an ML model of a learned potential gives amorphous Ga26S47Se27 a dens. of 3.4 g/cm3.

ML-DFT (r2SCAN) predicts that cobalt containing dissolved ruthenium at 450 kelvin has a segregation free energy at grain boundaries (ΔF_seg) of -0.2 eV.

ML-DFT (r2SCAN) gives YPtZn2 (space group Cmcm) a G-modulus of 34 GPa.

ML-DFT (r2SCAN) predicts that CaBi(AsO4)Cl2 (space group P-1) has an ε_∞ (r2SCAN) of 3.5.

ML-DFT (r2SCAN) gives calcium gallate (CaGa₂O₄) (space group P4₁22) a static ε_r of 12.

ML-DFT (r2SCAN) predicts that Ba₂Si₂As₃P (space group C2) has an ε_∞ (r2SCAN) of 9.

ML-DFT (r2SCAN) predicts that BaSr3Al4Te10 (space group R-3m) (at 300 K) has an isotopically pure κ_ph of 0.6 W m-1 K-1.

an ML model of the study of a defect (r2SCAN+rVV10, against HSE06's band edges, with one trapped carrier's self-interaction removed) gives the point defect Li(Cd) in ordered Mg₀.₂Cd₀.₈Te (space group I4̄m2) (remark: further charges may be stable) an E_f(defect) at E_F = (E_V + E_C)/2 for the most favorable chemical potentials of 0.2 eV.

ML-r2SCAN+U gives K₂LiFeF₆ (space group P4̄m2) (remark: without LO-TO splitting) a highest optical phonon frequency at Γ of 549 cm⁻¹.

ML-r2SCAN+rVV10 predicts that amorphous Si61Cr39 oxynitride with 40% N (remark: a learned potential made the glass) has a dens. of 3.4 g/cm3.

ML-r2SCAN+rVV10 with HSE06 band edges gives the BaF₂(110)/Si(100) interface, coincidence cell 2 a barrier height for holes going from BaF₂ to Si of -5.5 eV.

ML-r2SCAN with HSE06 band edges predicts that the point defect Teᵢ in HgBaTe₂ (space group Pna2₁) (remark: further charges may be stable) has an ε(+/0) − E_v of 0.4 eV.

ML-DFT (r2SCAN) gives amorphous Mo₂₇Ni₁₅Si₄₂W₁₆ (remark: a learned potential made the glass) a formation energy per atom of -0.1 eV/atom.

ML-DFT (r2SCAN) predicts that the PdTaAsS₂ (0 1 0) surface (space group Cmc2₁) has an E_surf of 0.2 J m-2.

ML-r2SCAN+rVV10 gives BiIrV₄ (space group Cm) a heat of formation of -0.2 eV/atom.

ML-r2SCAN with hybrid band edges gives amorphous Al0.7Dy0.3O1.5 on monolayer MoTe2 (remark: a learned potential made the glass; this method failed a lab check; 4f levels left out) a barrier height for electrons going from MoTe₂ to Al₀.₇Dy₀.₃O₁.₅ of 2.0 eV.

ML-DFT (r2SCAN) predicts that LaGa₂Al (space group Cmcm) has a compression modulus of 70 GPa.

ML-DFT (r2SCAN) gives a largely disordered TiZn/a-Al₂O₃ gate stack (remark: a learned potential made the glass) a work per unit area to separate the interface without relaxation of 2.9 J m-2.

ML-r2SCAN+rVV10 with HSE06 band edges gives Ta₂AlC(0001) on a CaP(101̄0) substrate (remark: this method failed a lab check) a Schottky barrier Φ_n of 0.2 eV.

ML-r2SCAN+rVV10 gives Li₂InAlTe₄ (space group I4̄) a hole effective mass of 0.8 m_0.

ML-r2SCAN with hybrid band edges predicts that amorphous Ti0.6Ga0.4O1.8 on 4H-SiC (remark: a learned potential made the glass; this method failed a lab check) has a barrier height for electrons going from 4H-SiC to Ti₀.₆Ga₀.₄O₁.₈ of -0.1 eV.

ML-r2SCAN+rVV10 with HSE06 band edges gives WSe₂ monolayer/Cr(110) (remark: this method failed a lab check) a Schottky barrier Φ_n of 0.8 eV.

ML-DFT (r2SCAN) predicts that LaAl₃ZnRh₅Au₂ (space group C2/m) has a compression modulus of 146 GPa.

ML-DFT (r2SCAN) predicts that a Mg₃La/3C-SiC(001) Schottky contact has an interface energy of 1.5 J m-2.